| crystal | method | electron Schottky barrier [eV] |
|---|---|---|
| interface between Pt3Sn (111) and SnO2-terminated BaSnO3 (001) (cubic perovskite type) | ML-r2SCAN+rVV10 with HSE06 band edges | 0.6 |
| Ce(001) on LaScO3(010) (orthorhombic perovskite structure) | ML-r2SCAN+rVV10 with HSE06 band edges | 1.7 |
| interface between Pd (111) and Li2SiO3 (100) (lithium metasilicate type) | ML-r2SCAN+rVV10 with HSE06 band edges | 4.0 |
| Cu3Au(111) on TiO2(110) (brookite structure) | ML-r2SCAN+rVV10 with HSE06 band edges | 0.4 |
| interface between CuZn (110) and MgF2 (101) (rutile type) | ML-r2SCAN+rVV10 with HSE06 band edges | 3.3 |
| interface between Au (111) and MgF2 (100) (rutile type) | ML-r2SCAN+rVV10 with HSE06 band edges | 3.2 |
| CuPd(110) on Li3PO4(110) (lithiophosphate structure) | ML-r2SCAN+rVV10 with HSE06 band edges | 5.0 |
| interface between Sc (0001) and SrF2 (110) (fluorite type) | ML-r2SCAN+rVV10 with HSE06 band edges | 1.8 |
| interface between Ag (111) and PbWO4 (101) (scheelite type) | ML-r2SCAN+rVV10 with HSE06 band edges | 1.9 |
| interface between Ce (111) and YPO4 (100) (zircon type) | ML-r2SCAN+rVV10 with HSE06 band edges | 2.6 |
| interface between TiAl (101) and SnO2 (100) (rutile type) | ML-r2SCAN+rVV10 with HSE06 band edges | -0.6 |
| interface between Cu (001) and SnO2 (101) (rutile type) | ML-r2SCAN+rVV10 with HSE06 band edges | 0.0 |
| interface between Na (110) and InTaO4 (010) (wolframite type) | ML-r2SCAN+rVV10 with HSE06 band edges | 1.3 |
| interface between Os (0001) and SrO (001) (rock salt type) | ML-r2SCAN+rVV10 with HSE06 band edges | 2.8 |
| Sb(0001) on TeO2(100) (paratellurite structure) | ML-r2SCAN+rVV10 with HSE06 band edges | 1.9 |
| interface between TiN (001) and Li3PO4 (110) (lithiophosphate type) | ML-r2SCAN+rVV10 with HSE06 band edges | 3.1 |